# Learned estimates of DFT results for real and hypothetical materials (not first-principles results)

[ML-r2SCAN] Rb2CaWO2(PO4)2 (C2, #5): effective mass of a hole (m*h) = 13.2 m_0
[ML-r2SCAN] AuScS2 (R-3m): effective mass of a hole (m*h) = 0.51 m_0
[ML-r2SCAN, averaged at 300 K, over all directions] HgBaO2 (I-42d, #122): ⟨mh*⟩ = 2.15 m_0
[ML-r2SCAN+rVV10] LiAgGa2Se4 (I-4, #82): effective mass of a hole (m*h) = 0.89 m_0
[ML-r2SCAN+rVV10] Zr2Ge3Se8S3 (Fdd2, #43): effective mass of a hole (m*h) = 2.02 m_0
[ML-r2SCAN+rVV10] Bi2Hg3S2I8 (C2/m): effective mass of a hole (m*h) = 1.79 m_0
[ML-r2SCAN+rVV10] Cs4Mg15H34S (P21/c): effective mass of a hole (m*h) = 3.00 m_0
[ML-r2SCAN+U] V(PO4)F (P-1, #2): effective mass of a hole (m*h) = 7.2 m_0
[ML-r2SCAN+rVV10] Ra2AcUTe2P2S8 (P42/mbc): effective mass of a hole (m*h) = 6.4 m_0
[ML-r2SCAN] CuYTeN6 (P4_2nm, #102): effective mass of a hole (m*h) = 2.06 m_0
[an ML model of a calculation of effective masses (r2SCAN on HSE06's structure, without spin-orbit coupling)] Cs2LiScI6 (P-3m1, #164): ⟨mh*⟩ = 1.00 m_0
[ML-r2SCAN+U] Ni2ScNbO6 (R3, #146): effective mass of a hole (m*h) = 6.3 m_0